Rough figures, taken from calculations and perturbed at random.

Here the E_b (neutral defects, isolated defects minus complex) for a H–Si defect pair (Hᵢ–Si_As) in cubic boron arsenide (F-43m) is given by approximate HSE06 as about 2.0 eV.
System: Bᵢ diffusion in α-quartz silica (q=-1) (remark: The r2SCAN search in the smaller supercell gave a path whose top lies 0.4 eV above this path's highest saddle in that same cell); functional: approximate HSE06; migration barrier for 3D percolation: 1.99 eV.
As for Pt migration by the interstitial mechanism in InGaZnO4 (P2/m, ordered crystalline, charge +2), the E_mig along [0 1 0] with approximate r2SCAN comes out at 2.24 eV.
For reference, the approximate PBE0 E_b (F_O[+] + V_Zr[4-] → (F_O-V_Zr)[3-], isolated defects minus complex) for a vacancy–F defect pair (V_Zr–F_O) in monoclinic zirconia (P2₁/c) (remark: F_O–v_Zr can rearrange into a lower defect; v_Zr can rearrange into a lower defect) is 1.43 eV.
For a system consisting of crystalline TiW on amorphous ZrO2 with 7 O/nm² between them (remark: a learned potential made the glass), the approximate r2SCAN ideal work of separation with unrelaxed surfaces is 3.90 J m⁻².
In the approximate r2SCAN+rVV10 with HSE06 band edges description of a NbRu (110)/B₄C (010) stack (remark: this method failed a lab check: a barrier's change between two metals on one substrate), the Φ_Bp is about 1.31 eV.
[approximate r2SCAN+rVV10 with HSE06 band edges] The valence band step from arsenene to In₂Se₃-oct for arsenene on In2Se3-oct (remark: this method failed a lab check: barrier for holes) is -1.1 eV.
Density functional theory with approximate r2SCAN puts the (-/2-) CTL above the VBM for a Zn–Sn defect pair (Zn_Si–Sn_Si) in c-silicon at 0.81 eV.
